A machine-learned model estimated all of the following values to approximate the stated functional; they are not calculations or measurements. Some random noise has been added.

For the Sc(0001)/spinel-structured MgAl₂O₄(001) interface after the addition of 1.2e15 atoms/cm² of O (remark: not checked against measurements), the ML-r²SCAN relaxed separation work is about 1.3 J m⁻².
Note that the ML-r²SCAN+rVV10 relaxed adhesion energy (work per area to split the interface, minimized over which surface keeps the impurity) for a layer of CuPd(110) on a substrate of monoclinic tungsten trioxide-structured WO₃(010) with C at a coverage of 2/3 ML sandwiched between them (remark: this method failed a lab check: a work of adhesion's change between two substrates) is 0.88 J m⁻².
Using ML-r²SCAN, we find that the segregation energy per atom (most stable interface position minus a position inside the semiconductor) for the Ca₅Ge₃/Si(100) interface with Al substituting for Si (remark: an idealized interface) is -0.6 eV.
For reference, the ML-HSE defect-pair binding energy (all species neutral, positive for attraction) for the nearest-neighbour pair of As at a site normally held by Se and As on the Mo sublattice in monolayer MoSe₂ is 0.9 eV.
For reference, the ML-HSE E_b (neutral pair from neutral constituents, isolated defects minus complex) for P on O's site next to interstitial B in wurtzite BeO (P63mc) is 6.50 eV.
